formula  space group  system  theory  remark  result
monoclinic As₂Mg₂O₇  #14  vacancy on the O sublattice  ML-DD-RSH-CAM  further charges may be stable  (1+/0) defect level above the top of the valence band 3.38 eV
W18TaS35  P3m1  -  ML-HSE06 hybrid DFT  -  estimated Eg 0.28 eV